Rough figures, taken from calculations and perturbed at random.

For Pd migration by the interstitial mechanism in YF3 (Pnma, orthorhombic, charge 0), the upper-bound migration barrier for 3D percolation expected from approximate r²SCAN is 0.70 eV.
When Ru migration by the interstitial mechanism in ZrSiO4 (I41/amd, zircon-type, charge +2) (remark: At the highest saddle the closed shell isn't the lowest electronic state; If the spin changes on the way, to 2 unpaired electrons, the barrier in r2SCAN could be as low as 1.82 eV; If the spin changes on the way, to 2 unpaired electrons, the barrier in HSE06 could be as low as 1.93 eV) is treated with approximate r²SCAN, the upper-bound migration barrier for 3D percolation is about 4.26 eV.
Applied to Zn substituting for Al or In at the In0.5Al0.5As/InP(001) interface (1.43×10¹⁴ cm⁻²), approximate HSE gives the E_seg (relative to bulk InP) as -0.2 eV.
Modelling Mg replacing Al, Ga or In at the interface of In0.5Al0.5As grown on (001) In0.5Ga0.5As (0.72×10¹⁴ cm⁻²) with approximate r²SCAN, one finds that the E_seg (relative to bulk In0.5Ga0.5As) is about 0.08 eV.
At the approximate r²SCAN level, the (0/2−) charge transition level above the VBM for the Be-Ge pair (Be_Al–Ge_Al) in AlN is about 4.65 eV.
Density functional theory with approximate r²SCAN puts the E_seg (relative to bulk Si0.75Ge0.25) for Sn in place of Ge or Si at the interface of Si on Si0.75Ge0.25(001) (1.66×10¹⁴ per cm²) (remark: the alloy is an ordered stand-in) at -0.07 eV.
For diffusion of Ta-site Cr via Ta vacancies in bcc Ta (Im-3m, no. 229), the approximate r²SCAN vacancy formation energy is about 3.22 eV.
Note that the approximate HSE06 (VASP, unrelaxed, k points: 2) segregation energy E_seg from the bulk for the phosphorus impurity replacing the silicon atom at site 1 (surrounded by 4 Si) in atomic layer 4 of sample 3 of an amorphous Ni0.50(Si,Ge)0.50 contact to Si0.5Ge0.5 is -0.55 eV.
The (0/−) charge transition level below the CBM obtained with approximate HSE for the B-Si pair (B_Si–Si_Hf) in tetragonal HfSiO4 (I41/amd, no. 141) is 5.52 eV.
In approximate r²SCAN, the upper bound to the energy barrier for 2D migration in the (1 0 0) plane associated with interstitial Pt (Pt_i) diffusion in orthorhombic Si2N2O (Cmc21, no. 36, q=0) is about 3.37 eV.
Modelling a film of SiC(110) [F-43m] on AlP(110) with approximate r2SCAN+rVV10 with HSE06 band edges, one finds that the hole barrier from SiC into AlP is about -0.52 eV.
The approximate r2SCAN+rVV10 with HSE06 band edges prediction for the hole barrier from WSeTe into PtS2 of the 2D heterostructure PtS2/WSeTe (remark: this method failed a lab check: barrier for holes) is about 2.50 eV.
With the approximate r²SCAN functional, the energy at the top of the highest solute-atom jump for diffusion of Ni-site Nb via Ni vacancies in orthorhombic NiSi (Pnma, no. 62) works out to 0.99 eV.
